Surrogate-model predictions

According to ML-estimated HSE06, Br migration by the vacancy mechanism in AlN (space group P63mc) (wurtzite, on N's site, paired with a vacancy of N, charge +1) has a migration barrier of 5.06 eV. According to estimated HSE06, fluorine in place of one oxygen atom paired with a P_O substitution in alpha-quartz SiO2 has a binding energy of the complex formed via F_O(+1) + P_O(+1) → F_O–P_O(+2) of -0.31 eV. According to surrogate HSE06, one Sb atom in place of a host Cu atom and a single Hf atom replacing Cu side by side in Cu2O (space group Pn-3m) has a neutral-state association energy of 0.11 eV. According to ML-HSE06, substitutional Hf on the In site in the first coordination shell of a single Mg atom replacing Ga in crystalline InGaZnO4, with Ga and Zn ordered in rows has a binding energy (positive if they attract) (Fermi level at mid-gap) of 0.41 eV. At the surrogate HSE06 level, Cl on O's site next to interstitial Co in quartz-type GeO2 (remark: shallow levels aren't counted) shows a +2/0 ionization level above the VBM of 3.97 eV. According to surrogate HSE06, Be on Zr's site next to Ta on Zr's site in monoclinic ZrO2 has an energy released by the reaction Be_Zr(-2) + Ta_Zr(+1) → Be_Zr–Ta_Zr(-1) of 0.6 eV. At the ML-HSE06 level, the Re_Ga substitutional defect directly beside N at an interstitial site in cubic GaAs shows a binding energy (positive if they attract) (Re_Ga(0) + N_i(0) → Re_Ga–N_i(0)) of 0.98 eV. At the estimated HSE06 level, the nearest-neighbour configuration of N at an interstitial site and Ga occupying one Si site in silicon shows a binding energy (positive if they attract) (Fermi level at the valence band's top) of 0.93 eV. According to ML-HSE06, N at a site normally held by B next to Cl on the N sublattice in bulk hexagonal BN has a binding energy (positive if they attract) (between neutral defects) of 4.12 eV. According to estimated r2SCAN, interstitially diffusing Fe [+2] in SnO2 (rutile) has a migration energy of 0.64 eV. According to estimated HSE06, a nearest-neighbor pair of an extra, interstitial Ga atom and substitutional W on the Ga sublattice in wurtzite GaN (space group P63mc) (remark: shallow levels aren't counted) has a transition level above valence band (+1/0) of 2.79 eV. According to ML-predicted HSE06, the nearest-neighbour pair of Mo on the Be sublattice and B occupying one Be site in wurtzite BeO has an energy gain upon B_Be(-1) + Mo_Be(0) → B_Be–Mo_Be(-1) of 1.79 eV. According to ML-estimated HSE06, the Cl-on-C substitution next to a single N atom replacing C in 4H-SiC has a binding energy, neutral complex from neutral partners of 1.12 eV. According to estimated HSE06, the nearest-neighbour pair of one Hf atom in place of a host Si atom and Zr occupying one Si site in β-Si3N4 has a pair binding energy (Hf_Si(0) + Zr_Si(0) → Hf_Si–Zr_Si(0)) of 0.03 eV. According to ML-estimated HSE06, interstitial N as a nearest neighbour of the Ga-on-Si substitution in SiGe, ordered as zinc blende (the real alloy is random) (remark: shallow levels aren't counted) has a location of ε(-1/-2) above the valence band edge of 1.01 eV. According to ML-estimated HSE06, a complex of tin substituting for gallium and a lithium atom at an interstitial site in beta-Ga2O3 (remark: shallow levels aren't counted) has a ε(+2/0) − E_V of 4.13 eV. According to estimated HSE06, the 1NN complex of the Co_i defect with a single Br atom replacing O in anatase TiO2 (space group I41/amd) has a E_B (neutral) of -0.17 eV. According to ML-estimated HSE06, Be on Hf's site next to Mg on Zr's site in Hf0.5Zr0.5O2 in hafnia's polar orthorhombic form, with Hf and Zr in alternate (001) planes (remark: shallow levels aren't counted) has a E(0/-1) − E_VBM of 1.48 eV. At the ML-predicted HSE06 level, N at a Ge site paired with a Cr_i interstitial in germanium shows a binding energy (positive if they attract) (N_Ge(-1) + Cr_i(+1) → N_Ge–Cr_i(0)) of 1.67 eV. According to ML-estimated r2SCAN, Ni in interstitial configuration with charge +1 in BAs (zinc-blende) has a rate-limiting migration barrier of 1.08 eV. According to ML-HSE06, the Ca_La-Cu_La complex in hexagonal La2O3 has an energy lowering upon pairing, Ca_La(-1) + Cu_La(-1) → Ca_La–Cu_La(-2) of 0.09 eV. At the ML-estimated HSE06 level, Se on the S site beside O at a S site in bulk 2H-WS2 shows a binding energy (positive if they attract) (Fermi level at the valence band's top) of 0.01 eV. At the ML-predicted HSE06 level, the P_Al-W_Al complex in zinc-blende AlAs (space group F-43m) shows a neutral-state association energy of 0.57 eV. According to ML-predicted HSE06, Ge on Zr's site next to W on Si's site in zircon-type ZrSiO4 (remark: shallow levels aren't counted) has a transition level for -2/-3 relative to the VBM of 6.3 eV.